Surrogate-model predictions

The Al_Si-Be_Si complex in 3C-SiC (space group F-43m) was studied in ML-estimated HSE06 (remark: shallow levels aren't counted), where its location of ε(0/-1) above the valence band edge equals 0.34 eV.
Within ML-estimated HSE06, the Ti_Zr-Ni_i pair in monoclinic ZrO2 (space group P21/c) (remark: shallow levels aren't counted) is found to have a transition level above valence band (+1/0) of 3.1 eV.
Substitutional Sc on the Hf site paired with one Fe atom in place of a host Zr atom at nearest-neighbour distance in Hf0.5Zr0.5O2 in hafnia's polar orthorhombic form, with Hf and Zr in alternate (001) planes was studied in ML-HSE06 (remark: shallow levels aren't counted), where its thermodynamic +1/0 level above the valence band equals 0.75 eV.
The nearest-neighbour configuration of a single Sn atom replacing Si and Hf on the Si sublattice in sinoite (Si2N2O) was studied in surrogate HSE06 (remark: shallow levels aren't counted), where its 0/-2 level relative to the VBM equals 4.71 eV.
A nearest-neighbor pair of a F interstitial and O at a Ge site in germanium was studied in ML-estimated HSE06 (remark: shallow levels aren't counted), where its position of the +1/-1 level above the VBM equals 0.63 eV.
Within ML-HSE06, the N_C-Mn_i complex in C (space group Fd-3m) (remark: shallow levels aren't counted) is found to have a transition level for +1/0 relative to the VBM of 3.23 eV.
Within surrogate HSE06, substitutional Br on the O sublattice paired with a Fe_Hf substitution in monoclinic HfO2 (remark: shallow levels aren't counted) is found to have a transition level for +1/0 relative to the VBM of 1.23 eV.
Within surrogate HSE06, Mo on the S sublattice directly beside Sb substituting for Mo in bulk 2H-MoS2 (remark: shallow levels aren't counted) is found to have a transition level for +1/0 relative to the VBM of 0.13 eV.
Within ML-predicted HSE06, B on the Si site next to Na in place of one Si atom in α-quartz SiO2 (remark: shallow levels aren't counted) is found to have a thermodynamic 0/-1 level above the valence band of 2.25 eV.
Substitutional Al on the Ga site as a nearest neighbour of S on the O sublattice in InGaZnO4 (space group P2/m) (an ordered alloy) was studied in ML-estimated HSE06 (remark: shallow levels aren't counted), where its +4/+2 thermodynamic level (from VBM) equals 0.61 eV.
Silver on the cerium site paired with a scandium atom occupying a cerium site in ceria (CeO2) (space group Fm-3m) was studied in surrogate HSE06 (remark: shallow levels aren't counted), where its transition level for +1/0 relative to the VBM equals 0.68 eV.
Within surrogate HSE06, C in place of one N atom paired with a Co interstitial in wurtzite AlN (remark: shallow levels aren't counted) is found to have a thermodynamic 0/-1 level above the valence band of 5.3 eV.
Interstitial O adjacent to substitutional Cu on the Al site in alpha-Al2O3 was studied in ML-HSE06 (remark: shallow levels aren't counted), where its E(0/-1) − E_VBM equals 2.04 eV.
Within surrogate HSE06, C on P's site next to a vacancy of P in zinc-blende GaP (remark: shallow levels aren't counted) is found to have a position of the 0/-2 level above the VBM of 1.51 eV.
Within ML-HSE06, Ca on In's site next to Lu on In's site in bixbyite In2O3 (space group Ia-3) (remark: shallow levels aren't counted) is found to have a transition level above valence band (+1/0) of 0.41 eV.
A nearest-neighbor pair of interstitial N and substitutional Sc on the Ga sublattice in wurtzite GaN was studied in surrogate HSE06 (remark: shallow levels aren't counted), where its transition level above valence band (+2/+1) equals 0.4 eV.
Within ML-HSE06, Sn on the W site beside substitutional Sc on the W sublattice in 2H-WSe2 (remark: shallow levels aren't counted) is found to have a ε(-2/-3) referenced to the valence band edge of 1.13 eV.